# Surrogate-model predictions for known or invented materials

the Pd-Mg-Cu compound PdMgCu$_6$ [P4/mmm, no. 123] was studied in ML-DFT (r2SCAN), where its reflectance (450 nm) equals 57 %.
Within ML-DFT (r2SCAN), Sr6La3In8Cu [Pmmn] is found to have a reflectance (450 nm) of 53 %.
Within ML-DFT (r2SCAN), Zr10RhSnSb4 [I422] is found to have a reflectance (450 nm) of 42 %.
Within ML-DFT (r2SCAN), Dy2Ga3Ge [Pmm2] is found to have a reflectance (450 nm) of 47 %.
Ti6ZnIn [P-6m2] was studied in ML-DFT (r2SCAN), where its reflectance (450 nm) equals 53 %.
calcium nickel germanide (CaNiGe$_2$) [Cmcm, no. 63] was studied in ML-DFT (r2SCAN), where its reflectance (450 nm) equals 40 %.
Mn3Ge [P4/mmm] was studied in ML-DFT (r2SCAN), where its reflectance (450 nm) equals 49 %.
the Zr-La-Pd-Zn compound ZrLaPd$_2$Zn$_4$ [Amm2, no. 38] was studied in ML-DFT (r2SCAN), where its reflectance (450 nm) equals 55 %.
Within ML-DFT (r2SCAN), the Ti-V-Zn-Fe compound TiVZnFe [P4mm, no. 99] is found to have a reflectance (450 nm) of 54 %.
Within ML-DFT (r2SCAN), Ba2SrCa2YPd2Pt2 [P-6] is found to have a reflectance (450 nm) of 35 %.
the Ti-Ni-Ir compound Ti$_4$Ni$_3$Ir [R$\bar{3}$m, no. 166] was studied in ML-DFT (r2SCAN), where its reflectance (450 nm) equals 48 %.
Within ML-DFT (r2SCAN), the Mo-Al-Co-Ir compound MoAlCoIr [Pmmm, no. 47] is found to have a reflectance (450 nm) of 56 %.
Within ML-DFT (r2SCAN), TiNb$_8$In$_3$Ge$_3$Ru$_{12}$N$_6$ [Amm2, no. 38] is found to have a reflectance (450 nm) of 55 %.
lanthanum manganese scandium phosphide (La$_2$MnSc$_3$P$_4$) [P$\bar{4}$m2, no. 115] was studied in ML-DFT (r2SCAN), where its reflectance (450 nm) equals 36 %.
Within ML-DFT (r2SCAN), Hf5Cu2Sb3P [Imm2] is found to have a reflectance (450 nm) of 44 %.
the Y-Au-Cu-Ga compound YAu$_2$Cu$_2$Ga$_2$ [R$\bar{3}$m, no. 166] was studied in ML-DFT (r2SCAN), where its reflectance (450 nm) equals 40 %.
the Ba-Mg-Sn compound BaMgSn$_6$ [P4/mmm, no. 123] was studied in ML-DFT (r2SCAN), where its reflectance (450 nm) equals 65 %.
La13Ag2 [P-1] was studied in ML-DFT (r2SCAN), where its reflectance (450 nm) equals 67 %.
Ca$_3$SbO [Cmcm, no. 63] was studied in ML-r2SCAN+rVV10, where its reflectance (450 nm) equals 28 %.
PdSbSn$_2$ [C2/m, no. 12] was studied in ML-DFT (r2SCAN), where its reflectance (450 nm) equals 67 %.
the Ca-Cu-Ga compound Ca$_3$CuGa$_3$ [Imm2, no. 44] was studied in ML-DFT (r2SCAN), where its reflectance (450 nm) equals 54 %.
Y$_6$MgSc$_3$Zn$_4$Ga$_3$ [Cmmm, no. 65] was studied in ML-DFT (r2SCAN), where its reflectance (450 nm) equals 49 %.
ZrScAl$_3$Ni$_2$Ru$_3$ [F$\bar{4}$3m, no. 216] was studied in ML-DFT (r2SCAN), where its reflectance (450 nm) equals 47 %.
Within ML-DFT (r2SCAN), Ca$_4$La$_3$Sc$_2$Ga$_{15}$Ir$_4$ [Cm, no. 8] is found to have a reflectance (450 nm) of 50 %.
Within ML-DFT (r2SCAN), Mg$_5$SiGa [R$\bar{3}$, no. 148] is found to have a reflectance (450 nm) of 70 %.
the Y-Ru-Cu compound Y$_5$Ru$_2$Cu [I4/mcm, no. 140] was studied in ML-DFT (r2SCAN), where its reflectance (450 nm) equals 57 %.
Within ML-DFT (r2SCAN), the Sr-Ag-Zr compound Sr$_3$AgZr$_2$ [Cmmm, no. 65] is found to have a reflectance (450 nm) of 53 %.
Within ML-DFT (r2SCAN), the Y-Rh-Pt-Ga compound Y$_2$RhPt$_3$Ga$_4$ [Pnnm, no. 58] is found to have a reflectance (450 nm) of 48 %.
Within ML-DFT (r2SCAN), tantalum vanadium carbide (TaV$_2$C$_2$) [R$\bar{3}$m, no. 166] is found to have a reflectance (450 nm) of 50 %.
SrCa$_2$La$_2$Sn$_{10}$Bi$_3$ [Cmmm, no. 65] was studied in ML-DFT (r2SCAN), where its reflectance (450 nm) equals 61 %.
Within ML-DFT (r2SCAN), the Sc-Mg-Ag compound ScMg$_2$Ag$_3$ [P4/mmm, no. 123] is found to have a reflectance (450 nm) of 60 %.
Within ML-DFT (r2SCAN), RhPd3B2 [C2/m] is found to have a reflectance (450 nm) of 46 %.